Surrogate-model predictions

## F-43m InP(111)A/F-43m ZnTe(111)B
ML-predicted r2SCAN+rVV10 results
work of interfacial separation: 1.42 J/m²

## P6/mmm SrAg<sub>5</sub>(0001)/P-3m1 MgBe<sub>2</sub>N<sub>2</sub>(0001)
ML-predicted r2SCAN+rVV10 results
remark: this method failed a lab check: work of separation
work of interfacial separation: 0.95 J/m²

## Pm-3m HoTl(110)/I4/mcm Mo<sub>2</sub>B(101)
ML-predicted r2SCAN+rVV10 results
work of interfacial separation: 3.38 J/m²

## P4/mmm NbIr(100) on P4/mmm Ba2Nb5O9(001)
ML-predicted r2SCAN+rVV10 results
work of interfacial separation: 2.62 J/m²

## P6<sub>3</sub>/mmc Cr<sub>2</sub>AlC(0001)/R-3c AlF<sub>3</sub>(0001)
ML-predicted r2SCAN+rVV10 results
remark: this method failed a lab check: work of separation
work of interfacial separation: 0.89 J/m²

## Fd-3m Ti<sub>2</sub>C(111)/Pm-3m SrMg(111)
ML-predicted r2SCAN+rVV10 results
work of interfacial separation: 2.4 J/m²

## P42/mmc PtS(100) on R-3m Sb2Te2Se(0001)
ML-predicted r2SCAN+rVV10 results
work of interfacial separation: 0.92 J/m²

## P-31m Ta<sub>2</sub>N(10-10)/Pbca HfO<sub>2</sub>(010)
ML-predicted r2SCAN+rVV10 results
remark: this method failed a lab check: work of separation
work of interfacial separation: 3.28 J/m²

## I4/mmm Bi<sub>2</sub>O<sub>2</sub>Se(103)/Fdd2 Au<sub>2</sub>O<sub>3</sub>(110)
ML-predicted r2SCAN+rVV10 results
work of interfacial separation: 2.17 J/m²

## Fm-3m Rh<sub>2</sub>P(111)/F-43m ZnSe(111)B
ML-predicted r2SCAN+rVV10 results
remark: this method failed a lab check: work of separation
work of interfacial separation: 1.62 J/m²

## Pm-3m Ni<sub>3</sub>Si(100)/Cmcm TiSi<sub>2</sub>(001)
ML-predicted r2SCAN+rVV10 results
work of interfacial separation: 4.66 J/m²

## I4/mmm Sr<sub>2</sub>ZnN<sub>2</sub>(001)/Cmc2<sub>1</sub> Sr<sub>2</sub>Nb<sub>2</sub>O<sub>7</sub>(010)
ML-predicted r2SCAN+rVV10 results
work of interfacial separation: 1.12 J/m²

## P6<sub>3</sub>/mmc NiSb(10-11)/P4<sub>2</sub>/mnm GeO<sub>2</sub>(110)
ML-predicted r2SCAN+rVV10 results
remark: this method failed a lab check: work of separation
work of interfacial separation: 1.14 J/m²

## P6222 TaGe2(10-10) on C2/m NbAs2(20-1)
ML-predicted r2SCAN+rVV10 results
work of interfacial separation: 2.29 J/m²

## P63/mmc AuSn(0001) on I-42d AgGaTe2(101)
ML-predicted r2SCAN+rVV10 results
remark: this method failed a lab check: work of separation
work of interfacial separation: 1.1 J/m²

## I4/mcm CoSn<sub>2</sub>(110)/P4/nmm Ta<sub>2</sub>Se(001)
ML-predicted r2SCAN+rVV10 results
work of interfacial separation: 0.5 J/m²

## R-3m PdCoO2(0001) on Fm-3m LaMg3(110)
ML-predicted r2SCAN+rVV10 results
work of interfacial separation: 4.97 J/m²

## Pnnm Zr<sub>2</sub>Se(110)/F-43m CuI(110)
ML-predicted r2SCAN+rVV10 results
remark: this method failed a lab check: work of separation
work of interfacial separation: 1.62 J/m²

## I4/mcm CuAl<sub>2</sub>(211)/I4/mmm Ba<sub>3</sub>In<sub>2</sub>O<sub>6</sub>(001)
ML-predicted r2SCAN+rVV10 results
remark: this method failed a lab check: work of separation
work of interfacial separation: 1.85 J/m²

## P-3m1 La<sub>2</sub>O<sub>3</sub>(0001)/R-3m RbYS<sub>2</sub>(11-20)
ML-predicted r2SCAN+rVV10 results
work of interfacial separation: 0.85 J/m²

## Pmmn Cu<sub>3</sub>Sn(100)/P-3m1 CaMg<sub>2</sub>Sb<sub>2</sub>(0001)
ML-predicted r2SCAN+rVV10 results
remark: this method failed a lab check: work of separation
work of interfacial separation: 0.95 J/m²

## Fm-3m VH<sub>2</sub>(110)/Fm-3m InTe(110)
ML-predicted r2SCAN+rVV10 results
work of interfacial separation: 1.26 J/m²

## Pnma Ni<sub>2</sub>Si(100)/Pnma Co<sub>2</sub>Si(001)
ML-predicted r2SCAN+rVV10 results
work of interfacial separation: 4.4 J/m²

## P-3m1 Nd<sub>2</sub>O<sub>2</sub>S(0001)/P-31m PbSb<sub>2</sub>O<sub>6</sub>(11-20)
ML-predicted r2SCAN+rVV10 results
work of interfacial separation: 1.36 J/m²

## Na(110)/KCl(110) stack
ML-predicted r2SCAN+rVV10 results
remark: this method failed a lab check: a work of adhesion's change between two substrates
work of separation (WoS): 0.29 J/m²

## P4/mmm CuAu(001)/Fm-3m NaI(100)
ML-predicted r2SCAN+rVV10 results
remark: this method failed a lab check: work of separation
work of interfacial separation: 0.66 J/m²

## P-3m1 ZrTe<sub>2</sub>(0001)/F-43m InP(111)B
ML-predicted r2SCAN+rVV10 results
remark: this method failed a lab check: work of separation
work of interfacial separation: 0.38 J/m²

## Fm-3m Fe3Al(100) on P-6m2 InSe(0001)
ML-predicted r2SCAN+rVV10 results
remark: this method failed a lab check: work of separation
work of interfacial separation: 1.7 J/m²

## I4/mcm Zr<sub>2</sub>Si(101)/P6<sub>3</sub>/mmc MnTe(10-12)
ML-predicted r2SCAN+rVV10 results
remark: this method failed a lab check: work of separation
work of interfacial separation: 1.8 J/m²

## P-6m2 MoC(10-10)/Fd-3m Ti<sub>2</sub>C(110)
ML-predicted r2SCAN+rVV10 results
work of interfacial separation: 4.44 J/m²

## Fm-3m Co(100)/R-3c InF<sub>3</sub>(11-20)
ML-predicted r2SCAN+rVV10 results
remark: this method failed a lab check: work of separation
work of interfacial separation: 1.29 J/m²

## P-3m1 Ni<sub>2</sub>In<sub>3</sub>(0001)/R-3m MoB<sub>2</sub>(10-14)
ML-predicted r2SCAN+rVV10 results
work of interfacial separation: 2.13 J/m²